Estimated by a model fitted to DFT

Q: What does surrogate HSE give for a Re substitutional on Hf paired with a S substitutional on O in m-HfO2?
A: The pair binding energy (Re_{Hf}⁺² + S_{O}⁰ ⇌ (Re_{Hf}–S_{O})⁺², positive = bound) is 0.51 eV.

Task: estimate the ML-estimated HSE result for Ag on Si's site next to Ag on Si's site in diamond cubic Si in Fd-3m.
Answer: pair binding energy (Ag_{Si}⁻¹ + Ag_{Si}⁰ ⇌ (Ag_{Si}–Ag_{Si})⁻¹, positive = bound) 1.82 eV

Q: What does ML-HSE give for B on Zr's site next to Cu on Zr's site in monoclinic ZrO2 in P21/c?
A: The pair binding energy (B_{Zr}⁺¹ + Cu_{Zr}⁺¹ ⇌ (B_{Zr}–Cu_{Zr})⁺², positive = bound) is 1.32 eV.

Task: estimate the surrogate HSE result for the Be interstitial paired with the Li interstitial in 4H-SiC in P6_3mc.
Answer: pair binding energy (neutral pair from neutral constituents, positive = bound) 0.72 eV